Q: What does ML-r²SCAN with hybrid band edges give for amorphous Y0.9Nd0.1O1.5 on GaN (remark: a learned potential made the glass; this method failed a lab check; 4f levels left out)?
A: The electron barrier is 1.35 eV.

Task: estimate the ML-r²SCAN with hybrid band edges result for amorphous Hf0.8Y0.2O1.9/1L MoS2 (remark: a learned potential made the glass; this method failed a lab check).
Answer: electron barrier 2.63 eV

Q: What does ML-r²SCAN with hybrid band edges give for amorphous Tm0.7La0.3O1.5/4H-SiC (remark: a learned potential made the glass; this method failed a lab check; 4f levels left out)?
A: The electron barrier is 0.04 eV.

Q: What does ML-r²SCAN with hybrid band edges give for amorphous Zn0.7Zr0.3O1.3/GaN (remark: a learned potential made the glass; this method failed a lab check)?
A: The electron barrier is 0.32 eV.

Q: What does ML-r²SCAN with hybrid band edges give for amorphous Pr0.6Hf0.4O1.7/GaN (remark: a learned potential made the glass; this method failed a lab check; 4f levels left out)?
A: The electron barrier is 1.71 eV.

Task: estimate the ML-r²SCAN with hybrid band edges result for amorphous Ho0.8Mg0.2O1.4 on monolayer WS2 (remark: a learned potential made the glass; this method failed a lab check; 4f levels left out).
Answer: electron barrier 2.97 eV

Q: What does ML-r²SCAN with hybrid band edges give for amorphous Ge0.9Hf0.1O2/4H-SiC (remark: a learned potential made the glass; this method failed a lab check)?
A: The electron barrier is 0.16 eV.

Task: estimate the ML-r²SCAN with hybrid band edges result for amorphous Ta2O5/Ge7Sn (remark: a learned potential made the glass; this method failed a lab check).
Answer: electron barrier 1.95 eV

Task: estimate the ML-r²SCAN with hybrid band edges result for amorphous P0.9Sc0.1O1.5/Si (remark: a learned potential made the glass; this method failed a lab check).
Answer: electron barrier 3.81 eV

Task: estimate the ML-r²SCAN with hybrid band edges result for amorphous Al0.9Zr0.1O1.13N0.28/1L WS2 (remark: a learned potential made the glass; this method failed a lab check).
Answer: electron barrier 1.72 eV

Q: What does ML-r²SCAN with hybrid band edges give for amorphous SiO2/Ge7Sn (remark: a learned potential made the glass; this method failed a lab check)?
A: The electron barrier is 4.55 eV.

Q: What does ML-r²SCAN with hybrid band edges give for amorphous Sm0.8Ho0.2O1.5/4H-SiC (remark: a learned potential made the glass; this method failed a lab check; 4f levels left out)?
A: The electron barrier is -0.33 eV.

Q: What does ML-r²SCAN with hybrid band edges give for amorphous Mg0.6Hf0.4O1.4/Ga2AsP (remark: a learned potential made the glass; this method failed a lab check)?
A: The electron barrier is 1.59 eV.

Q: What does ML-r²SCAN with hybrid band edges give for amorphous Ti0.6Al0.4N1.2/4H-SiC (remark: a learned potential made the glass; this method failed a lab check)?
A: The electron barrier is -0.61 eV.

Task: estimate the ML-r²SCAN with hybrid band edges result for amorphous Nb0.8Dy0.2O2.3/4H-SiC (remark: a learned potential made the glass; this method failed a lab check; 4f levels left out).
Answer: electron barrier -0.22 eV

Task: estimate the ML-r²SCAN with hybrid band edges result for amorphous Zr0.6Ti0.4O2/4H-SiC (remark: a learned potential made the glass; this method failed a lab check).
Answer: electron barrier -0.12 eV